ML-r2SCAN+rVV10 predicts that AlAs(110) deposited on Tl2PtCl6(110) (remark: this method failed a lab check) has an interfacial work of separation of 0.60 J m⁻².
ML-r2SCAN+rVV10 predicts that LaNi2(110) deposited on HfC(100) (remark: this method failed a lab check) has an interfacial work of separation of 2.60 J m⁻².
ML-r2SCAN+rVV10 gives P-3m1 SrMg2As2(0001) on P63mc CdS(10-10) (remark: this method failed a lab check) an interfacial work of separation of 0.79 J m⁻².
ML-r2SCAN+rVV10 predicts that BaMg2Bi2(0001) deposited on Ag2SeO4(011) (remark: this method failed a lab check) has an interfacial work of separation of 1.66 J m⁻².